Rough figures, taken from calculations and perturbed at random

compound; space group; system; method; remark; result
monoclinic HfO2; -; nearest-neighbor pair of Sc substituting for Hf and S substituting for O; approximate HSE06; a level of S_O–Sc_Hf may be missing; location of ε(+1/-1) above the valence band edge 2.16 eV
zinc-blende SiGe; F-43m; complex of the Sb_Si substitutional defect and the F_i defect at nearest-neighbour separation, an ordered alloy; approximate HSE06; "Sb_Si–F_i(+2) can rearrange into a lower defect; at or just beyond a band edge in HSE06"; transition level above valence band (+2/0) 0.26 eV
A-type La2O3; -; N on O's site next to Y on La's site; approximate HSE06; "the host may rearrange around N_O–Y_La(+4); the host may rearrange around N_O–Y_La(+3)"; ε(+4/+3) above the valence band maximum 1.61 eV
In0.5Ga0.5As, with In and Ga in alternate (001) planes (the real alloy is mostly random); -; one Be atom in place of a host Ga atom paired with a single In vacancy at nearest-neighbour distance; approximate HSE06; "Be_Ga–v_In(0) can rearrange into a lower defect; the host may rearrange around Be_Ga–v_In(0); Be_Ga–v_In can rearrange into a lower defect"; 0/-2 thermodynamic level (from VBM) 0.44 eV
bixbyite In2O3; Ia-3; nitrogen in place of one oxygen atom; approximate HSE06; -; +2/0 charge-state transition energy above the VBM 1.56 eV
CaF2; Fm-3m; V_F-V_F complex; approximate HSE06; -; thermodynamic charge transition level (+1/0) from the valence band 7.5 eV
4H-SiC; -; Cl on C's site next to a vacancy of C; approximate HSE06; -; transition level above valence band (+3/+2) 0.75 eV
HfZrO4; Pc; yttrium at a hafnium site beside gallium on the hafnium site, an ordered alloy; approximate HSE06; -; transition level above valence band (-1/-2) 1.21 eV
α-quartz GeO2; P3121; Al replacing a Ge atom next to an Y atom occupying a Ge site; approximate HSE06; Al_Ge–Y_Ge can rearrange into a lower defect; ε(0/-1) above the valence band maximum 2.91 eV
alpha-quartz SiO2; -; Al replacing a Si atom; approximate HSE06; -; energy of the 0/-1 transition above the valence band top 0.89 eV
zinc-blende GaSb; F-43m; empty Sb lattice site immediately neighbouring Be substituting for Ga; approximate HSE06; the host may rearrange around Be_Ga–v_Sb(-2); location of ε(0/-2) above the valence band edge 0.42 eV
diamond-cubic Ge; -; vacancy on the Ge site beside a B_Ge substitution; approximate HSE06; -; (0/-1) level measured from the valence band maximum -0.13 eV
wurtzite GaN; P63mc; Mg on Ga's site next to a vacancy of Ga; approximate HSE06; "Mg_Ga–v_Ga(+2) can rearrange into a lower defect; the host may rearrange around Mg_Ga–v_Ga(+2); the host may rearrange around Mg_Ga–v_Ga(+1); Mg_Ga–v_Ga can rearrange into a lower defect"; thermodynamic +2/+1 level above the valence band 0.25 eV
cubic BAs; F-43m; Si_As substitution paired with a vacancy on the arsenic site; approximate HSE06; "Si_As–v_As(0) can rearrange into a lower defect; Si_As–v_As(-1) can rearrange into a lower defect"; 0/-1 charge-state transition energy above the VBM 1.39 eV
InGaZnO4; P2/m; hafnium atom occupying an indium site paired with a V_In vacancy, an ordered alloy; approximate HSE06; "the host may rearrange around Hf_In–v_In(+1); Hf_In–v_In can rearrange into a lower defect"; +1/-1 ionization level above the VBM 1.16 eV
BN; F-43m; substitutional silicon on the boron sublattice beside an oxygen atom occupying a nitrogen site; approximate HSE06; -; transition level above valence band (+2/0) 4.4 eV
wurtzite AlN; -; interstitial H; approximate HSE06; -; (+1/-1) level measured from the valence band maximum 3.39 eV
rhombohedral LaAlO3; R-3c; Sr at a site normally held by La next to Mg substituting for Al; approximate HSE06; -; 0/-2 level relative to the VBM 0.88 eV
sapphire (Al2O3); -; O vacancy paired with the C-on-Al substitution at nearest-neighbour distance; approximate HSE06; "C_Al–v_O(-1) can rearrange into a lower defect; C_Al–v_O(-2) can rearrange into a lower defect; C_Al–v_O can rearrange into a lower defect"; -1/-2 thermodynamic level (from VBM) 6.77 eV
beta-Si3N4; -; Mg_Si-Mg_Si pair; approximate HSE06; -; thermodynamic -2/-3 level above the valence band 2.19 eV
wurtzite ZnO; -; Cu_Zn-Li_Zn complex; approximate HSE06; -; thermodynamic 0/-1 level above the valence band 1.05 eV
hafnon, HfSiO4; -; Si vacancy; approximate HSE06; "v_Si(-4) may not be converged; v_Si can rearrange into a lower defect"; energy of the -1/-4 transition above the valence band top 2.98 eV
ZB GaAs; -; complex of S replacing an As atom and Si substituting for Ga; approximate HSE06; -; +2/+1 level relative to the VBM 0.35 eV
MgO; Fm-3m; nearest-neighbor pair of a hydrogen atom at an interstitial site and substitutional gallium on the magnesium sublattice; approximate HSE06; -; ε(0/-2) above the valence band maximum 6.44 eV